Within ML-r²SCAN, MgAgP [F-43m] (at 300 K) is found to have a lattice contribution to thermal conductivity in the isotopically pure limit of 2.53 W/mK.
LiLa2S2(AsS4) [#2] (temperature: 300) was studied in ML-r²SCAN, where its Tr(κ_L)/3 of the isotopically pure material at 300 K (BTE, r2SCAN functional) equals 1.60 W/mK.
Ag2MgGeS4 [Pmn21] (temperature: 300) was studied in ML-r²SCAN, where its Tr(κ_L)/3 of the isotopically pure material at 300 K (BTE, r2SCAN functional) equals 0.95 W/mK.
CuMg2AlSe4 [#121] was studied in ML-r²SCAN+rVV10, where its Tr(κ_L)/3 of the isotopically pure material at 300 K (BTE, r2SCAN functional) equals 5.5 W/mK.
Within ML-r²SCAN, BaCuIO6 [#149] (evaluated at temperature T = 300 K) is found to have a lattice contribution to thermal conductivity in the isotopically pure limit of 5.8 W/mK.
KZn4As2P [#166] (evaluated at temperature T = 300 K) was studied in ML-r²SCAN+rVV10, where its lattice contribution to thermal conductivity in the isotopically pure limit equals 1.66 W/mK.
Ag2CdSiSe3S [#8] was studied in ML-r²SCAN, where its Tr(κ_L)/3 of the isotopically pure material at 300 K (BTE, r2SCAN functional) equals 0.51 W/mK.
Within ML-r²SCAN, SrCaYInTe4 [#10] (temperature: 300) is found to have a Tr(κ_L)/3 of the isotopically pure material at 300 K (BTE, r2SCAN functional) of 1.69 W/mK.
Within ML-r²SCAN+rVV10, Sr6TeSe3S2 [C2/m] (at 300 K) is found to have a lattice contribution to thermal conductivity in the isotopically pure limit of 5.5 W/mK.
MgPaP4O12 [C2/c] (at 300 K) was studied in ML-r²SCAN+U, where its lattice contribution to thermal conductivity in the isotopically pure limit equals 1.81 W/mK.
Mg2Si2AsP3 [#5] (temperature: 300) was studied in ML-r²SCAN, where its Tr(κ_L)/3 of the isotopically pure material at 300 K (BTE, r2SCAN functional) equals 20.2 W/mK.
Within ML-r²SCAN, CaHg2O2 [C2/m] (at 300 K) is found to have a lattice contribution to thermal conductivity in the isotopically pure limit of 4.0 W/mK.
Within ML-r²SCAN+U, Sc8Ti3Mn4NiO24 [#9] (evaluated at temperature T = 300 K) is found to have a lattice contribution to thermal conductivity in the isotopically pure limit of 4.7 W/mK.
Within ML-r²SCAN, Cd4OI6 [#137] is found to have a Tr(κ_L)/3 of the isotopically pure material at 300 K (BTE, r2SCAN functional) of 0.57 W/mK.
Within ML-r²SCAN+U, Ca3Fe3SbSi2O14 [#150] (evaluated at temperature T = 300 K) is found to have a lattice contribution to thermal conductivity in the isotopically pure limit of 0.99 W/mK.
Ba2SrB6O12 [#167] (evaluated at temperature T = 300 K) was studied in ML-r²SCAN, where its lattice contribution to thermal conductivity in the isotopically pure limit equals 1.28 W/mK.
MnZrS3 [#11] (evaluated at temperature T = 300 K) was studied in ML-r²SCAN+rVV10, where its lattice contribution to thermal conductivity in the isotopically pure limit equals 3.5 W/mK.
Ra2La4SnPtO7 [#38] (evaluated at temperature T = 300 K) was studied in ML-r²SCAN+U, where its lattice contribution to thermal conductivity in the isotopically pure limit equals 2.29 W/mK.
Mg3In2S6 [R3] (at 300 K) was studied in ML-r²SCAN+rVV10, where its lattice contribution to thermal conductivity in the isotopically pure limit equals 4.8 W/mK.
Within ML-r²SCAN, NdYTa3BO12 [P21/m] (at 300 K) is found to have a lattice contribution to thermal conductivity in the isotopically pure limit of 2.93 W/mK.
Within ML-r²SCAN+rVV10, MnScInTe3 [#11] (evaluated at temperature T = 300 K) is found to have a lattice contribution to thermal conductivity in the isotopically pure limit of 0.65 W/mK.
Within ML-r²SCAN, PbSiC2 [#122] is found to have a Tr(κ_L)/3 of the isotopically pure material at 300 K (BTE, r2SCAN functional) of 43 W/mK.
Zn2Ag2Te2O7 [P21/c] (temperature: 300) was studied in ML-r²SCAN, where its Tr(κ_L)/3 of the isotopically pure material at 300 K (BTE, r2SCAN functional) equals 0.93 W/mK.
Ge2TeS2 [#9] was studied in ML-r²SCAN+rVV10, where its Tr(κ_L)/3 of the isotopically pure material at 300 K (BTE, r2SCAN functional) equals 0.55 W/mK.
Within ML-r²SCAN+U, TiIn2TeO8 [#65] (evaluated at temperature T = 300 K) is found to have a lattice contribution to thermal conductivity in the isotopically pure limit of 14.4 W/mK.
Within ML-r²SCAN, Hf3MnO8 [#215] is found to have a Tr(κ_L)/3 of the isotopically pure material at 300 K (BTE, r2SCAN functional) of 5.0 W/mK.
Within ML-r²SCAN, Er3GeSb3Te10As4 [#62] (evaluated at temperature T = 300 K) is found to have a lattice contribution to thermal conductivity in the isotopically pure limit of 0.69 W/mK.
Au2S (aurous sulfide) [#129] (evaluated at temperature T = 300 K) was studied in ML-r²SCAN+rVV10, where its lattice contribution to thermal conductivity in the isotopically pure limit equals 2.46 W/mK.
La2ZrSe5 [#62] (evaluated at temperature T = 300 K) was studied in ML-r²SCAN, where its lattice contribution to thermal conductivity in the isotopically pure limit equals 1.49 W/mK.
Within ML-r²SCAN+rVV10, KSc3Zr2N6 [#15] (temperature: 300) is found to have a Tr(κ_L)/3 of the isotopically pure material at 300 K (BTE, r2SCAN functional) of 10.5 W/mK.
Within ML-r²SCAN+U, BiNiNbO5 [#2] (evaluated at temperature T = 300 K) is found to have a lattice contribution to thermal conductivity in the isotopically pure limit of 3.3 W/mK.
Within ML-r²SCAN, KAgMoO3 [#73] (evaluated at temperature T = 300 K) is found to have a lattice contribution to thermal conductivity in the isotopically pure limit of 2.19 W/mK.